Machine-learning estimates, not calculations

Calculations on TiN(001) on W2B(101) (CuAl2 structure) with ML-predicted r2SCAN+rVV10 (remark: this method has passed no lab check, and failed one on pairs that react) yield a work of separation of 2.73 J m⁻².
Calculations on MgF2(100) on a Sm2O2S(01-11) substrate with ML-predicted r2SCAN+rVV10 yield a work of separation of 0.8 J m⁻².
Calculations on PdHg(101) on a Mg2GeO4(111) substrate with ML-predicted r2SCAN+rVV10 (remark: this method failed a lab check: work of separation) yield a work of separation of 1.37 J m⁻².
With ML-predicted r2SCAN+rVV10, we obtain for CuS(0001) on a MgH2(110) substrate (remark: this method failed a lab check: work of separation) a work of separation of 0.9 J m⁻².